# Estimates from a network trained on simulations for known or invented materials

PtAgAc [R$\bar{3}$m, no. 166] was studied in ML-DFT-r2SCAN, where its reflectance at a wavelength of 650 nm equals 53.5 %.
LaVO4 [I41/amd] was studied in ML-r²SCAN+U shifted to the HSE06 gap, where its index of refraction at 589 nm for light polarized perpendicular to the c-axis equals 1.97.
Within ML-DFT-r2SCAN, CaZnO$_2$ [Pna2$_1$, no. 33] (at 300 K) is found to have a median speed of heat-carrying phonons of 2.72 km s⁻¹.
Within ML-r²SCAN+rVV10, Ba$_2$LaMgZr [P4/mmm, no. 123] is found to have an elastic modulus c$_{66}$ of 13.5 GPa.
A (31$\bar{1}$)-oriented surface of ThSn$_2$O$_6$ [C2/c, no. 15] was studied in ML-DFT-r2SCAN, where its occupied surface-state energy relative to the VBM equals 0.357 eV.
CrO$_5$ [P2/m, no. 10] was studied in ML-r²SCAN+rVV10, where its Θ$_D$ equals 284 K.
Within ML-r²SCAN+U, Al$_2$Mn$_3$(AsO$_4$)$_3$ [C2/c, no. 15] is found to have a magnetization of 0.002 T.
A (010)-oriented surface of Ti$_2$Al$_7$AgPt$_6$O$_{27}$ [Cm, no. 8] (from the bulk band edges) was studied in ML-DFT-r2SCAN, where its EA equals 4.84 eV.